# Machine-learning estimates for materials that may not exist (not calculations)

| Formula | Symmetry | System | Theory | Remark | Result |
|---|---|---|---|---|---|
| BaPt3P (110) | #99 | - | ML-r2SCAN meta-GGA | - | surface energy σ 0.77 J m⁻² |
| Mg2MnNb2O8 | C2/c | - | ML-r2SCAN+U | - | estimated band gap 2.89 eV |
| TlLuTe2 | #166 | Te(Tl) center, in the growth environment that most promotes this defect | ML-r2SCAN+rVV10 with HSE06 band edges | further charges may be stable | midgap formation energy 0.26 eV |
| Ca3La3TaSi2S14 | P321 | - | ML-r2SCAN meta-GGA | without LO-TO splitting | maximum zone-center phonon frequency (no LO-TO splitting) 554 cm^-1 |
| LiCaScF6 (10-12) | #163 | - | ML-r2SCAN meta-GGA | - | ionisation energy 9.05 eV |
| ZnCa5N4 | #160 | - | ML-r2SCAN meta-GGA | - | formation energy from the elements -0.83 eV per atom |
| AgP15 | #2 | S(P) center | ML-HSE06 hybrid DFT | further charges may be stable | (+/0) thermodynamic transition level above the valence band edge 1.18 eV |
| K(110)–Y2Si2O7(110) interface | - | - | ML-r2SCAN+rVV10 with HSE06 band edges | - | electron barrier height 1.23 eV |
| AlNbO4 (aluminum orthoniobate) | #65 | - | ML-HSE06 hybrid DFT | - | estimated band gap 2.93 eV |
| Ba10H10Cl2N6O | #2 | - | ML-HSE06 hybrid DFT | - | estimated band gap 2.85 eV |
| NbZn2Hg2 | #139 | - | ML-r2SCAN meta-GGA | - | formation energy from the elements 0.09 eV per atom |
| Zr3In on top of a-Al2O3, with 7 O/nm² at the interface | - | - | ML-r2SCAN meta-GGA | a learned potential made the glass | work per unit area to separate the interface without relaxation 2.51 J m⁻² |